ML-estimated ion-clamped dielectric constant (Cs7Be3Cl13): 3.28
OK so FeTeO3 has an ML-estimated optical dielectric constant of 4.7.
Recall that the ML-estimated electronic permittivity of Cs4NdI7 is 3.1.